Approximate values from a learned model for known or invented materials.

With ML-DFT (r2SCAN), we obtain for Sr(OH)Cl in Pnma an effective mass of holes in the c direction of 5.7 m0.

With ML-DFT (r2SCAN), we obtain for RbLiO in P4/nmm an effective mass of holes in the c direction of 7.3 m0.

With ML-DFT (r2SCAN), we obtain for Ca2HfS4 in Cmmm an effective mass of holes in the c direction of 0.57 m0.

With ML-DFT (r2SCAN), we obtain for Nb₄Pt₅Pb₅ in I4̄ an effective mass of holes in the c direction of 1.58 m0.

With ML-DFT (r2SCAN), we obtain for Al₄CO₄ in Cmc2₁ an effective mass of holes in the c direction of 7.3 m0.

Calculations on Ca7Zr7SiO23 in P2/m with ML-DFT (r2SCAN) yield an effective mass of holes in the c direction of 3.9 m0.

With ML-r2SCAN+rVV10, we obtain for SrLaAuTe₃ in Pnma an effective mass of holes in the c direction of 1.17 m0.

With ML-r2SCAN+rVV10, we obtain for K₃TaSSe₃ in R3m an effective mass of holes in the c direction of 1.86 m0.

With ML-r2SCAN+rVV10, we obtain for C₈H₁₆N₂O₆S in Pnma an effective mass of holes in the c direction of 8.4 m0.

Calculations on AcTlCuF₆ in P4₂/mnm with ML-DFT (r2SCAN) yield an effective mass of holes in the c direction of 4.8 m0.

With ML-r2SCAN+rVV10, we obtain for Cs3In2Br9 in P63/mmc an effective mass of holes in the c direction of 3.5 m0.

With ML-DFT (r2SCAN), we obtain for NaTlCrO₄ in P6₃ an effective mass of holes in the c direction of 2.45 m0.

With ML-DFT (r2SCAN), we obtain for Ca₂Lu₂Si₂S₇O₆ in C2/c an effective mass of holes in the c direction of 2.02 m0.

With ML-r2SCAN+rVV10, we obtain for CsCaYCl6 in P-31c an effective mass of holes in the c direction of 7.6 m0.

Calculations on CsTlGa₂F₈ in I4̄ with ML-DFT (r2SCAN) yield an effective mass of holes in the c direction of 12.0 m0.

With ML-r2SCAN+rVV10, we obtain for Al₇ZnIn₂₂AsSe₂₉ in P1̄ an effective mass of holes in the c direction of 0.79 m0.